Approximate values from a learned model for known or invented materials (not calculations).

crystal, symmetry, system, method, result
PdGaF7, P21/c, -, ML-r2SCAN+rVV10, distance to the next valence band 0.000 eV
rhombohedral TiGeF6, R-3, at 300 K, ML-r2SCAN+U, lattice thermal conductivity (c) 1.27 W/(m K)